Q: What does ML-DFT (r2SCAN) give for the (210) surface of Pb2ZrF8 (Pnma)?
A: The surface energy per unit area is 0.36 J/m^2.

Q: What does ML-DFT (r2SCAN) give for the (001) surface of Ni-Sn compound Ni2Sn3 (P4/nmm, tetragonal)?
A: The surface energy per unit area is 0.78 J/m^2.

Task: estimate the ML-DFT (r2SCAN) result for a spinel Al2ZnSe4(311) slab.
Answer: surface energy per unit area 0.52 J/m^2

Q: What does ML-DFT (r2SCAN) give for a CuBeSeF(102) slab (P4/nmm, tetragonal)?
A: The surface energy per unit area is 0.31 J/m^2.